Machine-learning estimates for real and hypothetical materials (not simulated directly):

At the ML-DFT (r2SCAN) level, Cu6V4Mn5H30(30-1) surface in C2/m, monoclinic shows a surface energy of 0.66 J/m2.
According to ML-r²SCAN+rVV10, the (001) surface of (NO)(PF4) in Pnma, orthorhombic has a surface energy of 0.16 J/m2.